Values estimated by a neural network for materials that may not exist

ML-r²SCAN predicts that V14WRu (P4/mmm) has a plasma frequency ω_p of 6.12 eV.
ML-r²SCAN predicts that tetragonal Al2Ag3Si2O9 (I4_1/amd, tetragonal) has a plasma frequency ω_p of 0.57 eV.
ML-r²SCAN gives tetragonal ScGeC (P-4m2, tetragonal) a plasma frequency ω_p of 5.39 eV.
ML-r²SCAN+rVV10 predicts that orthorhombic Y3TeAs (Pmmn, orthorhombic) has a plasma frequency ω_p of 2.21 eV.
ML-r²SCAN+rVV10 predicts that orthorhombic In3Nb2TiY3S11 (Pmm2, orthorhombic) has a plasma frequency ω_p of 0.97 eV.
ML-r²SCAN predicts that MoMgY2C (P4/mmm) has a plasma frequency ω_p of 3.21 eV.
ML-r²SCAN predicts that tetragonal Co5As18Pt27Rh10 (P4/mmm, tetragonal) has a plasma frequency ω_p of 2.59 eV.
ML-r²SCAN gives tetragonal Al2AgCo (P4/mmm, tetragonal) a plasma frequency ω_p of 5.66 eV.
ML-r²SCAN predicts that cubic Ir3Ni2Fe4CrMn2 (F-43m, cubic) has a plasma frequency ω_p of 3.39 eV.
ML-r²SCAN gives monoclinic Sr6Ba7 (Cm, monoclinic) a plasma frequency ω_p of 0.94 eV.
ML-r²SCAN predicts that cubic RhGaYHf (F-43m, cubic) has a plasma frequency ω_p of 4.71 eV.
ML-r²SCAN gives hexagonal Ir4Mo3Cr21Ta28 (P6/mmm, hexagonal) a plasma frequency ω_p of 2.54 eV.
ML-r²SCAN predicts that Co2AlSn2 (P-3m1) has a plasma frequency ω_p of 3.71 eV.
ML-r²SCAN predicts that orthorhombic Sn4Mg3La2 (Cmce, orthorhombic) has a plasma frequency ω_p of 2.71 eV.
ML-r²SCAN gives monoclinic Al2Zn4Sr3 (C2/m, monoclinic) a plasma frequency ω_p of 3.67 eV.
ML-r²SCAN predicts that tetragonal AuPt2PdAl2 (I4mm, tetragonal) has a plasma frequency ω_p of 6.06 eV.
ML-r²SCAN gives monoclinic ordered Sc4SbSe1.5S1.5 (P2, monoclinic) a plasma frequency ω_p of 2.67 eV.
ML-r²SCAN predicts that tetragonal Al2Ru3Fe (P4/mmm, tetragonal) has a plasma frequency ω_p of 4.66 eV.
ML-r²SCAN gives CaZnSi2Ag16Ge (C2) a plasma frequency ω_p of 4.09 eV.
ML-r²SCAN predicts that orthorhombic MnTh3 (Immm, orthorhombic) has a plasma frequency ω_p of 3.47 eV.
ML-r²SCAN predicts that trigonal Gd2Mo2PW (P-3m1, trigonal) has a plasma frequency ω_p of 3.57 eV.
ML-r²SCAN gives YScTc2Sn8 (I4/mcm) a plasma frequency ω_p of 2.34 eV.
ML-r²SCAN+rVV10 gives orthorhombic AlY4Br6 (Pbam, orthorhombic) a plasma frequency ω_p of 1.51 eV.
ML-r²SCAN gives tetragonal V3PdRh2 (P4/mmm, tetragonal) a plasma frequency ω_p of 4.29 eV.
ML-r²SCAN gives orthorhombic Zn2CoLa3 (Cmmm, orthorhombic) a plasma frequency ω_p of 3.19 eV.
ML-r²SCAN predicts that tetragonal BZr12Al3 (P4/mmm, tetragonal) has a plasma frequency ω_p of 2.69 eV.
ML-r²SCAN predicts that Hf4CoAuP2 (R32) has a plasma frequency ω_p of 2.31 eV.
ML-r²SCAN predicts that cubic In2Ga (Fm-3m, cubic) has a plasma frequency ω_p of 9.44 eV.
ML-r²SCAN gives monoclinic Au3Ni6Sb (P2_1/m, monoclinic) a plasma frequency ω_p of 3.46 eV.
ML-r²SCAN gives orthorhombic ordered Hf0.25Ti0.75As (Cmmm, orthorhombic) a plasma frequency ω_p of 4.33 eV.
ML-r²SCAN gives hexagonal Au18Cu6Ga4InCa3 (P-6m2, hexagonal) a plasma frequency ω_p of 4.73 eV.
ML-r²SCAN+rVV10 predicts that rhombohedral BiSn2As (R-3m, rhombohedral) has a plasma frequency ω_p of 8.52 eV.